* Cu2S3 (Fdd2): ML-r2SCAN+rVV10 B0 53 GPa
* HfLaMn4 (P63mc): ML-r2SCAN B0 59 GPa
* Sc3Zn2 (Immm): ML-r2SCAN B0 73 GPa
* BF7Te (R3m): ML-r2SCAN+rVV10 B0 20.0 GPa
* IrO4Ta (Pna21): ML-r2SCAN+U B0 245 GPa
* NiPd7Rh4Sr4 (I4/mmm): ML-r2SCAN B0 103 GPa
* BBaBeKO4 (P31c): ML-r2SCAN B0 78 GPa
* Ca3Sr3ScMg22 (R3m): ML-r2SCAN B0 32.4 GPa